Learned estimates of DFT results (not first-principles results):

[ML-r2SCAN+rVV10 with HSE06 band edges] film of orthorhombic Na₂S₅(110) on tetragonal AlInAs₂(001) [zincblende (100)], coincidence cell 3: valence band step from AlInAs₂ to Na₂S₅ = -1.20 eV